Q: What does ML-r2SCAN+U give for Cs2CdGeF6 in R3, #146?
A: The shear modulus is 11.5 GPa.